Estimates for ideal, clean interfaces

## Pnnm Pd2B(101) on I4/mcm Ba3SiO5(110)
surrogate r2SCAN+rVV10 results
remark: this method failed a lab check: work of separation
work of separation: 1.29 J/m²

## I4/mcm Ta2Si(112) on Pm-3m TiTc(111)
surrogate r2SCAN+rVV10 results
work of separation: 5 J/m²

## film of Co(0001) on MoN-ended MoN(11−20)
surrogate r2SCAN+rVV10 results
remark: this method has passed no lab check, and failed one on pairs that react
work of separation: 3.54 J/m²

## HoTl(111) on GdAlO3(110)
surrogate r2SCAN+rVV10 results
remark: this method failed a lab check: work of separation
work of separation: 2.06 J/m²

## TaN(11-20) [P-62m] on AgBr(100)
surrogate r2SCAN+rVV10 results
remark: this method failed a lab check: work of separation
work of separation: 0.57 J/m²

## RuAl(111) on Ti2AlC(0001)
surrogate r2SCAN+rVV10 results
work of separation: 5.04 J/m²

## Ru(0001) on LaZn5(0001)
surrogate r2SCAN+rVV10 results
work of separation: 4.11 J/m²

## Ta(110) on HfTe2(0001)
surrogate r2SCAN+rVV10 results
work of separation: 1.55 J/m²

## Ru5Si3(010) on LaRh2(100)
surrogate r2SCAN+rVV10 results
work of separation: 3.86 J/m²

## Pmmn Cu3Al(100) on R-3m Bi4Te3(10-14)
surrogate r2SCAN+rVV10 results
remark: this method failed a lab check: work of separation
work of separation: 1.26 J/m²

## Mo5Si3(100) on NbAu2(10-11)
surrogate r2SCAN+rVV10 results
work of separation: 4.04 J/m²

## cubic HfO2(111) on BaS(100)
surrogate r2SCAN+rVV10 results
work of separation: 0.62 J/m²

## film of Ir(001) on V-ended V3Si(111)
surrogate r2SCAN+rVV10 results
remark: this method has passed no lab check, and failed one on pairs that react
work of separation: 6.09 J/m²

## Ti2GaC(0001) on TaON(100)
surrogate r2SCAN+rVV10 results
remark: this method failed a lab check: work of separation
work of separation: 3.95 J/m²

## Ti3AlC(111) on CaSe(100)
surrogate r2SCAN+rVV10 results
remark: this method failed a lab check: work of separation
work of separation: 1.11 J/m²

## NiB(010) on Cu3NbSe4(100)
surrogate r2SCAN+rVV10 results
remark: this method failed a lab check: work of separation
work of separation: 1.05 J/m²

## Hf2Si(001) on LiTl(100)
surrogate r2SCAN+rVV10 results
work of separation: 2.55 J/m²

## I4/mmm Ba2SnO4(001) on R-3c GaF3(10-14)
surrogate r2SCAN+rVV10 results
work of separation: 0.52 J/m²

## Fe(100) on LaCu2(0001)
surrogate r2SCAN+rVV10 results
work of separation: 2.78 J/m²

## V3S(100) on Li3Sb(100)
surrogate r2SCAN+rVV10 results
remark: this method failed a lab check: work of separation
work of separation: 1.95 J/m²

## LaCu2(10-11) on AuSn(10-11)
surrogate r2SCAN+rVV10 results
work of separation: 2.2 J/m²

## V3B2(100) on NbB2(10-11)
surrogate r2SCAN+rVV10 results
work of separation: 4.31 J/m²

## NbP(101) on FeCo(110)
surrogate r2SCAN+rVV10 results
work of separation: 3.94 J/m²

## hexagonal Co(10-10) on YPt3(100)
surrogate r2SCAN+rVV10 results
work of separation: 3.51 J/m²

## film of Pb(001) on PbWO4(101)
surrogate r2SCAN+rVV10 results
remark: this method failed a lab check: a work of adhesion's change between two substrates
work of separation: 0.4 J/m²

## V3B4(001) on RbDyS2(0001)
surrogate r2SCAN+rVV10 results
remark: this method failed a lab check: work of separation
work of separation: 0.38 J/m²

## ZrTe(10-10) on Fe(100)
surrogate r2SCAN+rVV10 results
work of separation: 1.58 J/m²

## Ima2 Sr2In2O5(100) on R-3m CuAlO2(01-12)
surrogate r2SCAN+rVV10 results
work of separation: 1.59 J/m²

## Co2MnSi(111) on Al(110)
surrogate r2SCAN+rVV10 results
work of separation: 4.23 J/m²

## Fd-3m Co3O4(110) on Pm-3m SrTiO3(110)
surrogate r2SCAN+rVV10 results
work of separation: 2.55 J/m²

## YPt3(111) on LiO(10-12)
surrogate r2SCAN+rVV10 results
remark: this method failed a lab check: work of separation
work of separation: 2.6 J/m²

## F-43m BeSe(110) on Pna21 CdP2(110)
surrogate r2SCAN+rVV10 results
work of separation: 0.52 J/m²